{"compound": "crystalline W3AlC4 in contact with a-Al2O3, interfacial oxygen 4.5 nm⁻²", "method": "ML-r2SCAN meta-GGA", "remark": "a learned potential made the glass; this method failed a lab check", "gate electrode EWF [eV]": 4.31}